Neural-network predictions for possibly hypothetical materials

We ran ML-r²SCAN+rVV10 on MoTe2 monolayer/TiSe2 and found that its unrelaxed separation energy per unit area is 0.3 J/m^2.